Neural-network predictions (not simulated directly):

ML-HSEsol run on Na3CaTbMo4O16 in #2 finished: enthalpy of formation = -2.43 eV atom⁻¹
ML-HSE06 run on Sr5Te3O in #140 finished: estimated band gap = 0.10 eV
ML-r2SCAN run on Ba3SrGa2Sb2Pt12 in Cmm2 finished: Drude plasma frequency = 2.69 eV
ML-r2SCAN run on lithium lanthanum tungstate in #12, (1 1 0) slab finished: E_surf = 0.59 J/m²
an ML model of the study of adsorption in HSE06+D4 (starting from r2SCAN's structures) run on La4Rh in #141, (0 0 1) slab finished: HSE06+D4 adsorption energy of nitrogen = -2.80 eV
ML-r2SCAN with HSE06 band edges run on Au3Cu/ZnO(10-10) (remark: this method failed a lab check) finished: barrier height ΦBn = 0.44 eV
ML-r2SCAN run on In6B in #1, neutral indium vacancy defect (Vac_In), In-rich chemical potentials finished: ΔEf = 0.36 eV
ML-r2SCAN+rVV10 with HSE06 band edges run on TiH2(112)/ZnP2(001) contact (remark: this method failed a lab check) finished: barrier height ΦBn = 0.75 eV